{"formula": "Y2Zr3Mn4Ga3C4", "sg": "C2", "xc": "ML-r²SCAN", "heat of formation [eV/atom]": -0.54}
{"formula": "IrNiPt14", "sg": "P4/mmm, tetragonal", "xc": "ML-r²SCAN", "estimated band-gap energy [eV]": 0.00}
{"formula": "NaTaO3/KTaO3, strained to KTa0.25Nb0.75O3 (001)", "xc": "an ML model of a dielectric-dependent hybrid + spin-orbit coupling", "remark": "this method failed a lab check", "ΔEv (NaTaO3 relative to KTaO3) [eV]": 0.02}
{"formula": "BaZr2O5", "sg": "Pnma, orthorhombic", "case": "interstitial H atom", "xc": "ML-DD-RSH-CAM", "remark": "further charges may be stable", "(+1/0) thermodynamic transition level above the valence band edge [eV]": 5.14}